Surrogate-model predictions

SrZrO₃(001) (Pnma)/ScF₃(110) (Pm3̄m); estimated r2SCAN+rVV10; work of separation (WoS) 2.3 J/m^2
Nb₂Se₃(101̄) (P2₁/m)/Cu₆Sn₅(100) (C2/c); estimated r2SCAN+rVV10; work of separation (WoS) 0.8 J/m^2
Im-3m Cr(110) on I4/mmm Gd2BiO2(101); estimated r2SCAN+rVV10; work of separation (WoS) 2.4 J/m^2
Zr(0001)–ZnTiO₃(101̄4) interface; estimated r2SCAN+rVV10 (remark: this method failed a lab check: a work of adhesion's change between two substrates); interfacial cleavage energy 3.2 J/m^2
Pnma NiSi(111) on Pnma PbBr2(001); estimated r2SCAN+rVV10 (remark: this method failed a lab check: work of separation); work of separation (WoS) 0.9 J/m^2
TeO₂(110) (P4₁2₁2)/Ho₂O₂Se(0001) (P3̄m1); estimated r2SCAN+rVV10; work of separation (WoS) 0.8 J/m^2
Dy(0001) (P6₃/mmc)/Ca(111) (Fm3̄m); estimated r2SCAN+rVV10; work of separation (WoS) 1.5 J/m^2
Mo₃Te₄(011̄2) (R3̄)/XeF₄(102̄) (P2₁/c); estimated r2SCAN+rVV10 (remark: this method failed a lab check: work of separation); work of separation (WoS) 1 J/m^2
MgAg(110) (Pm3̄m)/GaSe(0001) (P6₃/mmc); estimated r2SCAN+rVV10 (remark: this method failed a lab check: work of separation); work of separation (WoS) 0.4 J/m^2
I-42d CdSnP2(110) on I-42d CuInSe2(110); estimated r2SCAN+rVV10; work of separation (WoS) 1.3 J/m^2
P4/mmm TiAl(101) on Fd-3m CoCr2O4(111); estimated r2SCAN+rVV10 (remark: this method failed a lab check: work of separation); work of separation (WoS) 3 J/m^2
Pnma Fe3C(110) on Pnnm CrB4(001); estimated r2SCAN+rVV10; work of separation (WoS) 4.4 J/m^2